* Cu5Pd4Ni6 [Immm]: ML-r2SCAN meta-GGA optical absorption per unit volume of a small spherical particle in water between 700 and 1350 nm 3.6 μm²/μm³